According to ML-r2SCAN, La4RhAu3 [Pmm2] has a plasma frequency of 3.9 eV. At the ML-r2SCAN level, LiCd [P-6m2, hexagonal] shows a plasma frequency of 7.0 eV. At the ML-r2SCAN level, ThMn2AlGe [I4mm, tetragonal] shows a plasma frequency of 1.9 eV. According to ML-r²SCAN+rVV10, AcSeTe [P4/nmm, tetragonal] has a plasma frequency of 5.1 eV. At the ML-r2SCAN level, Fe3Zn [Cmmm, orthorhombic] shows a plasma frequency of 5.9 eV. According to ML-r2SCAN, LaTiIn6Ga6FeMo [P4/mmm, tetragonal] has a plasma frequency of 2.9 eV. At the ML-r²SCAN+rVV10 level, Rh2Si2Se [P21/m, monoclinic] shows a plasma frequency of 2.9 eV. At the ML-r2SCAN level, ScMgMo [P4/nmm, tetragonal] shows a plasma energy in r2SCAN of 3.6 eV. According to ML-r2SCAN, SrNb2Si9 [R-3m, rhombohedral] has a plasma frequency of 2.8 eV. At the ML-r2SCAN level, Hf3Al5 [I4/mmm, tetragonal] shows a plasma frequency of 4.0 eV. According to ML-r2SCAN, Co2ZnPd5 [Pbam, orthorhombic] has a plasma frequency of 4.7 eV. According to ML-r2SCAN, IrFe4Ge [C2/m, monoclinic] has a plasma frequency of 4.6 eV. At the ML-r2SCAN level, Y3GaIrRu [P4/mmm] shows a plasma frequency of 4.7 eV. According to ML-r2SCAN, Y2ScRhAl3Ge2 [Amm2, orthorhombic] has a plasma frequency of 2.7 eV. According to ML-r2SCAN, HfRh2Pd [P4/mmm, tetragonal] has a plasma frequency of 5.5 eV. According to ML-r2SCAN, HfIr6Al5 [Pm, monoclinic] has a plasma frequency of 4.3 eV.